Estimates, from a fitted model

Columns: ML-estimated formation enthalpy [eV per atom]; ML-estimated Debye temperature [kelvin]; ML-estimated volume per atom [Å^3]; ML-estimated thermal conductivity [W/(m K)]; ML-estimated bulk modulus B [GPa]
NaPd<sub>2</sub>O<sub>3</sub> -0.93 336 12.09 6.6 96
TiN<sub>0.882</sub>C<sub>0.098</sub> -1.71 872 9.71 46.2 297
NbCu<sub>2</sub> -0.03 381 13.66 56 170
Al2Os2O7 -2.08 563 9.79 8.6 245
BaSrO4 -2.23 344 15.32 1.53 77
Ce<sub>2</sub>Tl<sub>2</sub>S<sub>5</sub> -1.55 201 26.7 1.13 44.7
FeAs<sub>4</sub> -0.18 429 17.24 5.6 108
SrGeW<sub>2</sub>N<sub>6</sub> -0.51 361 14.20 4.74 95
Ni<sub>2</sub>O<sub>4</sub>Sr -1.74 405 11.72 3.42 131
Zr<sub>4</sub>Zn<sub>3</sub>Rh -0.48 269 18.52 11.6 111
CoTe6S13 -0.06 193 25.4 1.42 20.0
HfS -1.60 342 17.12 22.7 154
Cs<sub>2</sub>Se -1.32 114 44.1 0.78 13.8
ScS2 -1.80 392 19.68 4.18 74
HfAs<sub>0.133</sub>N<sub>1.197</sub> -1.74 436 12.10 3.98 218
Si<sub>2</sub>Pt -0.44 361 15.51 30.1 171
Cu<sub>2</sub>Ge -0.03 317 13.33 58 122
BiS<sub>0.1</sub>Se<sub>0.9</sub>I -0.36 128 31.8 0.59 23.2
Ca<sub>3</sub>Ho<sub>4</sub>Mn<sub>7</sub>O<sub>23</sub> -2.78 556 10.78 2.50 190
ScV<sub>2</sub> -0.02 276 17.24 14.7 105
MgSi2 -0.03 462 20.1 15.0 63
CuI<sub>2</sub> -0.23 134 32.1 1.48 17.6
Ge<sub>16</sub>S<sub>3</sub> -0.08 294 21.3 4.00 52
Fe<sub>2</sub>As<sub>3</sub> -0.22 406 14.85 3.84 113